These notes report only estimates from a machine-learned model of what the named methods would give, not calculations or measurements. Some random noise has been added.

For W(110)/ζ-Fe2N-type V₂C(111) with a sheet density of 1.1e15 H atoms per cm² between film and substrate (remark: not checked against measurements), the ML-predicted r2SCAN interfacial work of separation is 2.9 J/m^2.
The ML-predicted HSE06 prediction for the pairing energy (energy released on pairing) for neutral pair from neutral constituents of Na replacing Ga neighboring vanadium replacing Ga in alpha-GaN is about 4.2 eV.
Within the ML-predicted HSE06 approximation, the binding energy (positive if they attract) (between neutral defects) for the Cu-Mo pair (Cu_{i}–Mo_{i}) in anatase (TiO2) takes the value about 0.33 eV.
For a nearest-neighbor Co_i–Co_Si pair in zinc-blende Si0.5Ge0.5 (F-43m, an ordered alloy), the ML-predicted HSE06 binding energy (positive if they attract) (between neutral defects) is about 1.9 eV.
The ML-predicted r2SCAN prediction for the segregation energy (dopant energy at the best interface site minus that inside the semiconductor) of an extra F atom between lattice sites sitting between the a-In₀.₉P₀.₁O₁.₆ film and the Si(100) surface (remark: an idealized interface; a learned potential made the glass) is -2.72 eV.
Entry for NiAl(110)/rock salt-type HfN(001) with 5.5e14 S atoms per square centimetre between film and substrate (remark: this method has passed no lab check, and failed one on pairs that react): ML-predicted r2SCAN+rVV10 separation energy per unit area (after relaxation, impurity kept on the side that minimizes the energy) = about 1.5 J/m^2.
Using ML-predicted HSE06, we find that the association energy (positive = bound) for neutral defects for zirconium at an interstitial site next to niobium at an interstitial site in gallium(III) phosphide is 1.6 eV.
Within the ML-predicted r2SCAN approximation, the interface segregation energy for one Ni atom in an interstitial position sitting between the YRh (relaxed from COD 2310893) film and the Si(111) surface (remark: an idealized interface) takes the value about -1.3 eV.
